At the ML-r2SCAN level, Sc2Ni2Sn [P4/mbm, tetragonal] shows a shear modulus μ of 45.9 GPa.